Approximate values from a learned model for real and hypothetical materials

Crystal; Symmetry; Theory; Average linear thermal expansivity at T = 300 K [ppm/K]
CaZrO3 (calcium zirconate); Pnma; ML-r²SCAN; 8